Estimated by a model fitted to DFT

| Crystal | Theory | Remark | Result |
|---|---|---|---|
| I4/mcm Ta2Si(101) grown on P6/mmm CoSn(20-21) | ML-estimated r2SCAN+rVV10 | - | ideal work of separation (W_sep) 3.53 J/m² |
| Pm-3m ScAl3(111) grown on R-3 CaPdF6(11-20) | ML-estimated r2SCAN+rVV10 | this method failed a lab check: work of separation | ideal work of separation (W_sep) 3.96 J/m² |
| Fd-3m ScNi2(110) grown on Pm-3m Ca3SnO(110) | ML-estimated r2SCAN+rVV10 | this method failed a lab check: work of separation | ideal work of separation (W_sep) 2.11 J/m² |
| Fd-3m SrPd2(100) grown on I4_1md TaP(001) | ML-estimated r2SCAN+rVV10 | - | ideal work of separation (W_sep) 3.18 J/m² |
| P-6m2 MoC(10-10) grown on R-3m KErTe2(10-14) | ML-estimated r2SCAN+rVV10 | this method failed a lab check: work of separation | ideal work of separation (W_sep) 0.96 J/m² |
| Pm-3m HoHg(110) grown on 4H SiC(10-10) | ML-estimated r2SCAN+rVV10 | this method failed a lab check: work of separation | ideal work of separation (W_sep) 2.99 J/m² |
| P-6m2 TaN(10-10) grown on Fm-3m HfN(100) | ML-estimated r2SCAN+rVV10 | - | ideal work of separation (W_sep) 2.55 J/m² |
| Cr(110) on quartz-type GeO2(0001) | ML-estimated r2SCAN+rVV10 | this method failed a lab check: a work of adhesion's change between two substrates | separation work 1.66 J/m² |
| Pa-3 MgSe2(110) grown on F-43m BeSe(110) | ML-estimated r2SCAN+rVV10 | - | ideal work of separation (W_sep) 0.52 J/m² |
| Al(001) on ReO3(110) (rhenium trioxide structure) | ML-estimated r2SCAN+rVV10 | this method has passed no lab check, and failed one on pairs that react | separation work 1.59 J/m² |
| Fm-3m Cu(100) on Pm-3m TiTc(110) | ML-estimated r2SCAN+rVV10 | - | ideal work of separation (W_sep) 4.11 J/m² |
| I4/mcm Nb5Si3(101) grown on Fm-3m TiC(100) | ML-estimated r2SCAN+rVV10 | - | ideal work of separation (W_sep) 2.83 J/m² |
| Pm-3m TmAu(111) on P63/mmc AuSn(10-11) | ML-estimated r2SCAN+rVV10 | - | ideal work of separation (W_sep) 2.58 J/m² |
| P-3m1 CaI2(0001) grown on C2/m Zn2V2O7(110) | ML-estimated r2SCAN+rVV10 | - | ideal work of separation (W_sep) 0.25 J/m² |
| P-3m1 CaMg2As2(0001) on Fm-3m NaF(100) | ML-estimated r2SCAN+rVV10 | - | ideal work of separation (W_sep) 0.5 J/m² |
| Pmmn Cu3Al(001) on P-3m1 La2O2S(0001) | ML-estimated r2SCAN+rVV10 | this method failed a lab check: work of separation | ideal work of separation (W_sep) 0.94 J/m² |
| Fd-3m LaRu2(111) grown on P-3m1 Ta2C(0001) | ML-estimated r2SCAN+rVV10 | - | ideal work of separation (W_sep) 3.29 J/m² |
| P6/mmm YCo5(11-21) grown on Immm V3B4(110) | ML-estimated r2SCAN+rVV10 | - | ideal work of separation (W_sep) 4.34 J/m² |
| Cmc2_1 Gd3GaO6(110) grown on P4_2/nmc HfO2(001) | ML-estimated r2SCAN+rVV10 | - | ideal work of separation (W_sep) 1.6 J/m² |
| Cmcm Pd3Te2(110) grown on R-3m Ba2NF(01-12) | ML-estimated r2SCAN+rVV10 | this method failed a lab check: work of separation | ideal work of separation (W_sep) 1.15 J/m² |
| P-3m1 SrMg2Bi2(10-11) grown on Pnma CaH2(011) | ML-estimated r2SCAN+rVV10 | - | ideal work of separation (W_sep) 0.99 J/m² |
| Pm-3m HoHg(100) grown on I-42m Cu2ZnGeS4(001) | ML-estimated r2SCAN+rVV10 | this method failed a lab check: work of separation | ideal work of separation (W_sep) 3.33 J/m² |
| P6_3/mmc Mg(0001) grown on P4/mmm FePd(001) | ML-estimated r2SCAN+rVV10 | - | ideal work of separation (W_sep) 2.96 J/m² |
| Pm-3m TiRu(110) grown on Pnnm CaCl2(110) | ML-estimated r2SCAN+rVV10 | this method failed a lab check: work of separation | ideal work of separation (W_sep) 0.7 J/m² |